Surrogate-model predictions

{"formula": "m-HfO2", "case": "complex of an extra, interstitial Cr atom and a N interstitial", "xc": "estimated HSE06", "reaction energy gain for Cr_i(+4) + N_i(+2) → Cr_i–N_i(+6) [eV]": -1.48}
{"formula": "cuprite cuprous oxide", "case": "substitutional Sc on the Cu site next to an interstitial vanadium atom", "xc": "ML-estimated DFT-HSE06", "binding energy (positive if they attract) (Sc_Cu(+2) + vanadium_i(+1) → Sc_Cu–vanadium_i(+3)) [eV]": -0.73}
{"formula": "wurtzite GaN", "sg": "P63mc", "case": "As_N-Re_Ga complex", "xc": "ML-estimated HSE06", "remark": "shallow levels aren't counted", "+3/+2 charge-state transition energy above the VBM [eV]": 0.62}
{"formula": "HfZrO4", "sg": "Pc", "case": "Cu at a Zr site paired with interstitial N, an ordered alloy", "xc": "estimated HSE06", "remark": "shallow levels aren't counted", "ε(+2/+1) referenced to the valence band edge [eV]": 1.57}
{"formula": "diamond cubic Si", "sg": "Fd-3m", "case": "complex of an interstitial vanadium atom and a Pt substitutional", "xc": "estimated HSE06", "association energy ((Pt_Si-vanadium_i)•• formed from Pt_Si× + vanadium_i••, energy released on pairing) [eV]": 0.85}
{"formula": "ZnO", "sg": "P63mc", "case": "phosphorus hopping via vacancies, wurtzite, on Zn's site, paired with a vacancy of Zn, charge -1", "xc": "ML-r2SCAN", "hopping barrier for long-range diffusion [eV]": 2.4}
{"formula": "zinc-blende ZnS", "sg": "F-43m", "case": "Mo-on-Zn substitution in the first coordination shell of W occupying one Zn site", "xc": "surrogate HSE06", "pair binding energy (Mo_Zn(0) + W_Zn(0) → Mo_Zn–W_Zn(0)) [eV]": 0.52}
{"formula": "rock-salt MgO", "case": "Ca-on-Mg substitution in the first coordination shell of Sr at a site normally held by Mg", "xc": "estimated HSE06", "remark": "shallow levels aren't counted", "transition level above valence band (+1/0) [eV]": 0.24}
{"formula": "4H-SiC", "case": "nearest-neighbor pair of Te substituting for C and Se on the C site", "xc": "estimated HSE06", "binding energy for Se_C(+2) + Te_C(+2) → Se_C–Te_C(+4) [eV]": -1.7}
{"formula": "zinc-blende CdTe", "sg": "F-43m", "case": "Li replacing a Cd atom beside Br replacing a Te atom", "xc": "ML-predicted HSE06", "complex binding energy with E_F at the conduction band's bottom [eV]": 0.61}
{"formula": "zircon-type ZrSiO4", "case": "nearest-neighbor pair of interstitial Na and a vacancy on the Zr site", "xc": "ML-predicted HSE06", "remark": "shallow levels aren't counted", "+2/+1 level, VBM-referenced [eV]": 0.55}
{"formula": "SiGe, ordered as zinc blende (the real alloy is random)", "case": "P on Ge's site next to interstitial Cu", "xc": "estimated HSE06", "binding energy of the complex formed via P_Ge(+1) + Cu_i(+1) → P_Ge–Cu_i(+2) [eV]": -0.28}
{"formula": "GeO2", "sg": "P3121", "case": "Mo interstitial, q = +2, α-quartz", "xc": "ML-estimated HSE06", "activation energy for migration [eV]": 1.14}
{"formula": "bixbyite Y2O3", "case": "interstitial Na atom paired with In at a site normally held by Y at nearest-neighbour distance", "xc": "ML-predicted HSE06", "remark": "shallow levels aren't counted", "thermodynamic charge transition level (+1/-1) from the valence band [eV]": 4.89}
{"formula": "rutile SnO2", "case": "1NN complex of interstitial H with Si occupying one Sn site", "xc": "surrogate HSE06", "binding energy of the neutral pair [eV]": 0.49}
{"formula": "ZnTe", "sg": "F-43m", "case": "Pd in interstitial configuration in the 0 charge state, zinc-blende", "xc": "surrogate r2SCAN", "hopping barrier for long-range diffusion [eV]": 0.33}
{"formula": "monoclinic Ga2O3", "case": "1NN complex of Se substituting for O with Ti occupying one Ga site", "xc": "ML-HSE06", "remark": "shallow levels aren't counted", "ε(+1/0) − E_V [eV]": 3.46}
{"formula": "CuAu-type InGaAs2", "case": "complex of Se in place of one As atom and a Be atom at an interstitial site, an ordered alloy", "xc": "ML-estimated HSE06", "binding energy of the complex formed via Se_As(+1) + Be_i(+2) + 2 e⁻ → Se_As–Be_i(+1) [eV]": -0.22}
{"formula": "c-In2O3", "case": "nearest-neighbor pair of Cl replacing an O atom and Ca on the In site", "xc": "surrogate HSE06", "binding energy in the neutral charge state [eV]": 2.59}
{"formula": "crystalline InGaZnO4, with Ga and Zn ordered in rows", "case": "Mn_Zn-Sn_Ga pair", "xc": "ML-HSE06", "remark": "shallow levels aren't counted", "ε(+3/+2) − E_V [eV]": 0.13}
{"formula": "wurtzite AlN", "sg": "P63mc", "case": "Ti_Al-Cr_i pair", "xc": "ML-predicted HSE06", "remark": "shallow levels aren't counted", "(+1/0) level measured from the valence band maximum [eV]": 3.74}
{"formula": "TiN", "sg": "Fm-3m", "case": "Pd(N) diffusing via V(N), rock-salt", "xc": "ML-predicted r2SCAN", "diffusion barrier [eV]": 3.37}
{"formula": "α-Ge", "case": "one C atom in an interstitial position with the H_i defect as its nearest neighbour", "xc": "ML-HSE06", "binding energy for E_F pinned at the conduction band's bottom [eV]": 1.92}
{"formula": "2H-WS2", "sg": "P63/mmc", "case": "nearest-neighbor pair of substitutional Se on the S sublattice and Fe at a W site", "xc": "surrogate HSE06", "remark": "shallow levels aren't counted", "0/-2 thermodynamic level (from VBM) [eV]": 0.99}